Surrogate-model predictions for real and hypothetical materials (not calculations):

With ML-r2SCAN, we obtain for Ca5PdPt2 (space group I4/mcm) a bulk modulus of 48 GPa.